Approximate values from a learned model for real and hypothetical materials.

| Crystal | Space group | Method | Color coordinate L* |
|---|---|---|---|
| TiCu3 | Pm-3m | ML-r2SCAN | 74.9 |
| NiSnSb | Pmn21 | ML-r2SCAN | 82.6 |
| GaCu3Si2Rh6 | R3m | ML-r2SCAN | 77.8 |
| Ba3Bi16PRu2 | R-3m | ML-r2SCAN+rVV10 | 82.3 |
| CuCdSeS | R3m | ML-r2SCAN | 39.5 |
| YAg2Al | F-43m | ML-r2SCAN | 78.2 |
| Sr2Cu5Al5 | Amm2 | ML-r2SCAN | 81.1 |
| AgIr7 | Fm-3m | ML-r2SCAN | 90.2 |
| MgHf4B6 | P-6m2 | ML-r2SCAN | 73.5 |
| LaNiAuGa2 | P31m | ML-r2SCAN | 77.6 |
| Y2SrScO | P4/mmm | ML-r2SCAN | 75.5 |
| Y8In3BiS4 | R-3m | ML-r2SCAN | 71.1 |
| LaHf8Th3In4 | Imm2 | ML-r2SCAN | 80.9 |
| Ti3Nb13 | Amm2 | ML-r2SCAN | 77.7 |
| RhPdPtPb | P4/nmm | ML-r2SCAN | 82.3 |
| SrAl2Ru3Pt3Au7 | P4/mbm | ML-r2SCAN | 81.0 |